These calculated values have been blurred a little, so none is exact

approximate HSE gives the complex formed by a substitutional calcium impurity at the gallium site and hydrogen in an interstitial position in alpha-GaN a binding energy E_b (neutral defects, energy cost of separating the pair) of 4.85 eV.
approximate HSE gives the complex formed by a substitutional lithium impurity at the gallium site and a missing oxygen atom in beta-Ga2O3 a binding energy E_b (Li_Ga[2-] + v_O[2+] → (Li_Ga–v_O)[0], energy cost of separating the pair) of 2.12 eV.
approximate HSE gives the complex formed by a substitutional tin impurity at the hafnium site and a substitutional strontium impurity at the hafnium site in baddeleyite-type HfO2 (remark: the host may rearrange around Sn_Hf–Sr_Hf(+1); a lower state of Sn_Hf–Sr_Hf(+1) may be missing; the host may rearrange around Sn_Hf–Sr_Hf(0)) a (+/0) donor level above the valence band of 0 eV.
approximate HSE predicts that carbon interstitial migration in bulk 2H-WS2 (q=0) has an E_m in the (0 0 1) plane of 2.86 eV.
approximate HSE predicts that the complex formed by a substitutional indium impurity at the zinc site and a missing zinc atom in wurtzite ZnO has a binding energy E_b (In_Zn[+] + v_Zn[-] → (In_Zn–v_Zn)[0], energy cost of separating the pair) of 0.71 eV.
approximate HSE gives the complex formed by a germanium substitutional and a platinum substitutional in diamond cubic Si a binding energy E_b (p-type limit, E_F = E_v, energy cost of separating the pair) of -0.05 eV.
approximate HSE predicts that the complex formed by a substitutional boron impurity at the silicon site and a substitutional oxygen impurity at the carbon site in 4H-SiC (P6_3mc) has a binding energy E_b (B_Si[-] + O_C[2+] → (B_Si–O_C)[+], energy cost of separating the pair) of 2.36 eV.
approximate HSE predicts that the complex formed by a substitutional magnesium impurity at the boron site and a substitutional magnesium impurity at the boron site in hexagonal BN (remark: Mg_B–Mg_B can rearrange into a lower defect) has a binding energy E_b (n-type limit, E_F = E_c, energy cost of separating the pair) of 0.48 eV.
approximate HSE predicts that the complex formed by a substitutional titanium impurity at the indium site and hydrogen in an interstitial position in c-In2O3 has a binding energy E_b (Fermi level at the host's own trapped hole's level, energy cost of separating the pair) of -0.07 eV.
approximate HSE predicts that the complex formed by a substitutional copper impurity at the gallium site and a substitutional tin impurity at the gallium site in zinc-blende GaAs has a binding energy E_b (Cu_Ga[2-] + Sn_Ga[+] → (Cu_Ga–Sn_Ga)[-], energy cost of separating the pair) of 0.83 eV.
approximate HSE predicts that the complex formed by a substitutional calcium impurity at the aluminum site and a substitutional zinc impurity at the aluminum site in w-AlN has a binding energy E_b (neutral defects, energy cost of separating the pair) of 0.64 eV.
approximate HSE gives the complex formed by a substitutional aluminum impurity at the titanium site and hydrogen in an interstitial position in rutile (TiO2) (remark: sensitive to the host's soft mode) a binding energy E_b (Al_Ti[-] + H_i[0] → (Al_Ti–H_i)[-], energy cost of separating the pair) of 0.43 eV.
approximate HSE gives Sr on Zr's site next to interstitial H in monoclinic ZrO2 (P21/c) (remark: the host may rearrange around Sr_Zr–H_i(+2); a lower state of Sr_Zr–H_i(+2) may be missing; the host may rearrange around Sr_Zr(+2)) a binding energy E_b (Fermi level at the host's own trapped hole's level, energy cost of separating the pair) of 0.44 eV.
approximate HSE gives Si on As's site next to a vacancy of As in cubic BAs (F-43m) (remark: Si_As–v_As(0) can rearrange into a lower defect; Si_As–v_As(-1) can rearrange into a lower defect) a (0/-) acceptor level above the valence band of 1.1 eV.
approximate HSE predicts that C on Si's site next to interstitial F in alpha-quartz SiO2 (P3221) (remark: C_Si–F_i(+1) can rearrange into a lower defect; C_Si–F_i can rearrange into a lower defect; F_i(+1) can rearrange into a lower defect; F_i can rearrange into a lower defect) has a binding energy E_b (C_Si[0] + F_i[+] → (C_Si–F_i)[+], energy cost of separating the pair) of 1.95 eV.